Properties predicted by machine learning for possibly hypothetical materials (not calculations):

Formula  Space group  Case  Functional  Remark  Result
BeS2Zn  I-42d, No. 122  -  ML-GW (G0W0@r2SCAN)  -  estimated band gap 4.8 eV
ScAl4ReIr12  Pm  -  ML-r²SCAN  -  shear modulus 146 GPa
Cd3Mg9S8Te4  Fdd2, No. 43  (110) slab, from the bulk band edges  ML-r²SCAN  -  ionization energy 5.9 eV
monolayer ZrSe2 on Cu(111)  -  -  ML-r2SCAN+rVV10 with HSE06 band edges  this method failed a lab check  electron barrier 0.2 eV
AuAl2/c-BN(110) Schottky contact  -  -  ML-r2SCAN with HSE06 band edges  this method failed a lab check  electron barrier 2.5 eV
SmAu4Te2  Cmmm  (010) surface  ML-r²SCAN  -  work function 4.6 eV
AmCePo6  Amm2, No. 38  (100) slab  ML-r²SCAN  -  adsorption energy of O by r2SCAN 0.3 eV
PtSe2 monolayer/Sc(10-10)  -  -  ML-r2SCAN+rVV10  -  unrelaxed work of separation 5.3 J/m²
Cr2LuO12Ta3  P2/m, No. 10  (201) slab, from the bulk band edges  ML-r2SCAN+U  -  ionization energy 6.7 eV
cubic GeTe(111)/cubic Cs2SnCl6(111) heterojunction  -  -  ML-r2SCAN+rVV10 with HSE06 band edges  -  valence offset (film less substrate) 3.6 eV
CaCdSe2  Pmn2_1, No. 31  point defect V_Se  ML-HSE  further charges may be stable  transition level above valence band (0/-1) 2.5 eV
TiW  Fd-3m, No. 227  (110) slab  ML-r²SCAN  -  adsorption energy of O by r2SCAN -3.0 eV
Sb2Te3 monolayer/Re(10-10)  -  -  ML-r2SCAN+rVV10 with HSE06 band edges  this method failed a lab check  electron barrier -0.1 eV
a-Ta2O5-SiO2-Al2O3 (36.6 mol% Ta2O5 and 12.7 mol% Al2O3, balance SiO2)  -  -  ML-r2SCAN+rVV10  a learned potential made the glass  formation energy -3.0 eV/atom
B6Cr2V3  Cmmm, No. 65  -  ML-r2SCAN+rVV10  -  shear modulus 243 GPa
Ga2Ni7O10  Cm, No. 8  -  ML-r2SCAN+U  -  estimated band gap 2.5 eV
F5Li5Ni2O2  P1, No. 1  -  ML-HSE  -  estimated band gap 4.8 eV
MgMn7  Fm-3m, No. 225  -  ML-r²SCAN  -  bulk modulus 71 GPa
Hg3BeTe4  P-43m  -  ML-r²SCAN  -  electronic permittivity 12
Y2SiO5(001)/In(101) interface  -  -  ML-r2SCAN+rVV10 with HSE06 band edges  -  electron barrier 2.8 eV
CuAlO2(01−12)/Ga(010) interface  -  -  ML-r2SCAN+rVV10 with HSE06 band edges  -  electron barrier 1.7 eV
FrGdPo2  R-3m, No. 166  temperature: 300  ML-r2SCAN+rVV10  -  mean lattice thermal conductivity with one isotope of each element at 300 K by the Boltzmann equation in r2SCAN 1.6 W/(m K)
a-Ga0.82Y0.18OxNy (N/(N+O) = 0.2)  -  -  an ML model of a learned potential  -  density 4.5 g/cm³
Mg5Sc3  Cmmm, No. 65  (221) slab  ML-r²SCAN  -  work function 3.8 eV